CuSbSe2 (copper antimony diselenide) [Pnma, No. 62] by ML-r2SCAN+D4 -> B_0 47.0 GPa
H4MgN2Se [P21, No. 4] by ML-r2SCAN and r2SCAN+rVV10 -> ε_s 5.19
CoF4Mg [I41md, No. 109], (310)-oriented surface by ML-r2SCAN+U -> surface formation energy 0.81 J m⁻²
AuPd2Rh4 [R-3m, No. 166] by ML-PBEsol -> formation energy from the elements 0.08 eV/atom
Ag2KSbSe4 [I-42m, No. 121], (102)-oriented surface, from the bulk band edges by ML-r2SCAN+rVV10 -> ionization potential 4.67 eV
Hf5Sn3 on GaN(10-10) by ML-r2SCAN -> interface energy E_int 0.04 J m⁻²
Ga(010)/single-layer MoTe2 junction by ML-r2SCAN+rVV10 with HSE06 band edges (remark: this method failed a lab check) -> φ_Bn 0.55 eV
amorphous Al37Hf30Si21Zr12 oxide by ML-r2SCAN with HSE06's shift (remark: a learned potential made the glass; this method failed a lab check) -> estimated E_g (Tauc) 5.68 eV